Estimated by a model fitted to DFT

{"compound": "monoclinic HfO2", "space_group": "#14", "system": "Li–Ta complex (Li_i–Ta_Hf)", "method": "ML-estimated HSE06 hybrid DFT", "binding energy ((Ta_Hf–Li_i)[+2] formed from Ta_Hf[+1] + Li_i[+1], energy released on pairing) [eV]": -0.13}
{"compound": "4H-SiC", "space_group": "#186", "system": "Zn–As complex (Zn_C–As_Si)", "method": "ML-estimated HSE06 hybrid DFT", "binding energy ((As_Si–Zn_C)[+1] formed from As_Si[+1] + Zn_C[0], energy released on pairing) [eV]": 0.86}
{"compound": "α-Al2O3", "system": "Sn–C complex (Sn_Al–C_Al)", "method": "surrogate HSE06 hybrid DFT", "binding energy ((C_Al–Sn_Al)[+2] formed from C_Al[+1] + Sn_Al[+1], energy released on pairing) [eV]": 0.37}